ML estimates

PaTlO3 (space group P-31c) by ML-r2SCAN+rVV10 -> c-axis hole effective mass 0.73 m0